Surrogate-model predictions

cubic Y2O3, Al on Y's site next to Na on Y's site | surrogate HSE06 (remark: shallow levels aren't counted) | (+1/0) level measured from the valence band maximum 0.81 eV
rutile SnO2, nearest-neighbor pair of an O vacancy and a Se atom occupying an O site | ML-predicted HSE06 | binding energy (positive if they attract) (between neutral defects) 0.56 eV
β-Si3N4, first-neighbour pair formed by Zn at a site normally held by Si and the Mn interstitial | surrogate HSE06 | binding energy (positive if they attract) (between neutral defects) 5.96 eV
4H-SiC, Sc occupying one Si site and an interstitial H atom side by side | ML-HSE06 | fixed-charge binding energy (q = 0) 1.69 eV